Machine-learning estimates, not calculations

Within ML-estimated r²SCAN+rVV10, Ce(111) on BN(110) (zinc blende structure) (remark: this method failed its lab check) is found to have an ideal work of separation (W_sep) of 1.96 J m⁻².
Within ML-estimated r²SCAN+rVV10, I4/mcm W5Si3(110) on I4/mcm Ir3Si(101) is found to have a separation work of 4.99 J m⁻².
Within ML-estimated r²SCAN+rVV10, a Sr (111)/RhSi (110) stack (remark: this method has passed no lab check, and failed one on pairs that react) is found to have an ideal work of separation (W_sep) of 2.22 J m⁻².
Within ML-estimated r²SCAN+rVV10, the tetragonal Nb3B2 (110)/cubic Nb3Ge (110) interface is found to have a separation work of 5.44 J m⁻².
Within ML-estimated r²SCAN+rVV10, the cubic Li2Se (111)/hexagonal AgCoO2 (0001) interface is found to have a separation work of 1.72 J m⁻².
the monoclinic Nb2O5 (001)/monoclinic Y2GeO5 (20-1) interface was studied in ML-estimated r²SCAN+rVV10, where its separation work equals 1.92 J m⁻².
Within ML-estimated r²SCAN+rVV10, a Re (0001)/NbC (110) stack (remark: this method has passed no lab check, and failed one on pairs that react) is found to have an ideal work of separation (W_sep) of 5.27 J m⁻².
the hexagonal NbN (10-10)/hexagonal Ti3Al (10-10) interface was studied in ML-estimated r²SCAN+rVV10, where its separation work equals 4.07 J m⁻².
Within ML-estimated r²SCAN+rVV10, the hexagonal AuSn (0001)/hexagonal Nb4AlC3 (0001) interface is found to have a separation work of 3.42 J m⁻².
the orthorhombic ZrSi2 (010)/orthorhombic FeAs2 (101) interface was studied in ML-estimated r²SCAN+rVV10 (remark: this method failed a lab check: work of separation), where its separation work equals 3.02 J m⁻².
P-31m CdAs2O6(10-10) on F-43m BP(100) was studied in ML-estimated r²SCAN+rVV10, where its separation work equals 3.17 J m⁻².
P63/mmc LiO(0001) on P63/mmc GaSe(0001) was studied in ML-estimated r²SCAN+rVV10, where its separation work equals 0.32 J m⁻².
the orthorhombic LaYO3 (001)/cubic GeTe (100) interface was studied in ML-estimated r²SCAN+rVV10, where its separation work equals 1.04 J m⁻².
Within ML-estimated r²SCAN+rVV10, Pnnm Pd2B(101) on Fm-3m Ag(111) is found to have a separation work of 2.39 J m⁻².
Within ML-estimated r²SCAN+rVV10, Pca21 CoAsS(120) on R-3m SrCN2(01-12) is found to have a separation work of 0.62 J m⁻².
the orthorhombic CrB (010)/rhombohedral KErTe2 (0001) interface was studied in ML-estimated r²SCAN+rVV10 (remark: this method failed a lab check: work of separation), where its separation work equals 0.48 J m⁻².
the orthorhombic Cu3Sn (001)/orthorhombic TlI (010) interface was studied in ML-estimated r²SCAN+rVV10 (remark: this method failed a lab check: work of separation), where its separation work equals 0.48 J m⁻².
Within ML-estimated r²SCAN+rVV10, the hexagonal Hf (10-11)/orthorhombic InSbS3 (001) interface (remark: this method failed a lab check: work of separation) is found to have a separation work of 3.4 J m⁻².
the cubic HoHg (100)/HfO2 (010) [Pbca] interface was studied in ML-estimated r²SCAN+rVV10 (remark: this method failed a lab check: work of separation), where its separation work equals 2.89 J m⁻².
the tetragonal AgGaS2 (101)/cubic ScNiSb (110) interface was studied in ML-estimated r²SCAN+rVV10, where its separation work equals 1.61 J m⁻².
Within ML-estimated r²SCAN+rVV10, the cubic ErMg (110)/cubic LaAlO3 (110) interface (remark: this method failed a lab check: work of separation) is found to have a separation work of 2.47 J m⁻².
the hexagonal NbAu2 (11-20)/tetragonal MoB (001) interface was studied in ML-estimated r²SCAN+rVV10, where its separation work equals 3.96 J m⁻².
Within ML-estimated r²SCAN+rVV10, the hexagonal Pm (0001)/hexagonal YB2 (10-11) interface is found to have a separation work of 2.47 J m⁻².
the hexagonal Ru7B3 (0001)/cubic Cs2SnCl6 (111) interface was studied in ML-estimated r²SCAN+rVV10 (remark: this method failed a lab check: work of separation), where its separation work equals 1.42 J m⁻².